orthorhombic GaSiF5 (Immm, #71) | ML-DFT (r2SCAN) | E_form: -2.9 eV atom⁻¹
LaSc0.75Y0.25O3/SrSnO3 on SrZrO3(001) | an ML model of a dielectric-dependent hybrid+SOC (remark: this method failed a lab check) | Ev(first layer) - Ev(second layer): 0.6 eV
glassy silicon magnesium scandium oxynitride (Mg/(Si+Mg+Sc) = 0.13, Sc/(Si+Mg+Sc) = 0.07, N/(N+O) = 0.21) | ML-hybrid DFT (HSE06) (remark: a learned potential made the glass) | predicted electronic band gap taking tail states into account: 4.6 eV
LiMg2InS4 (P4/mmm) | ML-DFT (r2SCAN) | incompressibility: 73 GPa
monoclinic C2H6P2O2 (P2_1/c, #14) | ML-r2SCAN+rVV10 | CBM effective mass: 1.5 mₑ
triclinic Sc2NiO5 (P-1, #2) | ML-r2SCAN+U | CBM effective mass: 2.7 mₑ
Os(0001) on TiO2(101) (rutile structure) | ML-r2SCAN+rVV10 (remark: this method failed a lab check) | interfacial work of separation: 1.7 J/m²
orthorhombic Zn4Sr8Si9Ge3 (Pmm2, #25) | ML-DFT (r2SCAN) | incompressibility: 56 GPa
In2Y4Se9 (P-3c1) | ML-HSE06+D3 | E_form: -1.6 eV atom⁻¹
amorphous ZrO2 with a crystalline MoMnC2 overlayer, with 7 interfacial O atoms per nm² | ML-DFT (r2SCAN) (remark: a learned potential made the glass) | W_sep (unrelaxed): 2.8 J/m²
monoclinic CaBa2TeO6 (P2_1/c, #14), (10-2) surface, from the bulk band edges | ML-DFT (r2SCAN) | VBM depth below vacuum: 4.1 eV
Mg2NbN3 (C2/c), Co on Mg's site | ML-DD-RSH-CAM (remark: further charges may be stable) | (1-/0) level relative to the valence band maximum: 2.5 eV
cubic Zn2Si (Fm-3m, #225) | ML-r2SCANh (remark: without LO-TO splitting) | highest Γ-point phonon frequency: 238 cm-1
junction between β-(AlxGa1−x)2O3 (x = 0.75) and β-Al0.25In0.25Ga1.5O3, coherently strained to (001)-oriented β-Ga2O3 | an ML model of a dielectric-dependent hybrid+SOC (remark: this method failed a lab check) | Ev(first layer) - Ev(second layer): -0.3 eV
Ac2S3 (R-3c) | ML-DFT (r2SCAN) | CBM effective mass: 0.6 mₑ
tetragonal Hg2PbSrF8 (I-4m2, #119) | ML-DFT (r2SCAN) | CBM effective mass: 0.9 mₑ
monoclinic FeNaN (P2_1/c, #14), Cr_Fe | an ML model of the study of a defect (r2SCAN, against HSE06's band edges) (remark: further charges may be stable) | E_form (mid-gap Fermi level, growth conditions favoring the defect): 1.5 eV
PbSe(100) [Fm-3m] on top of KTbS2(10-14) [R-3m] | ML-r2SCAN+rVV10 with HSE06 band edges (remark: 4f levels left out) | Ev(film) - Ev(substrate): 1.5 eV
Ge8H14O12Sr2 (P21/c) | ML-r2SCAN+rVV10 | predicted band gap Eg: 3.9 eV
orthorhombic GaIn2Sr2 (Immm, #71), (211) surface | ML-DFT (r2SCAN) | surface energy per unit area: 0.6 J/m²
hexagonal Si (P6_3/mmc, #194), Cu_i | ML-r2SCAN with HSE06 band edges (remark: further charges may be stable) | (0/1+) level relative to the valence band maximum: 0.8 eV
cubic Ca2Sb2O7 (Fd-3m, #227) | ML-r2SCAN+rVV10 | E_form: -2.4 eV atom⁻¹
tetragonal Pr6CoSr (P4/mmm, #123), (103) surface | ML-DFT (r2SCAN) | E_vac − EF: 2.8 eV
TiFe2Ga/Si(001) Schottky junction, with Er segregated at the interface | ML-r2SCAN with HSE06 band edges (remark: this method failed a lab check; 4f levels left out) | electron barrier height: 0.2 eV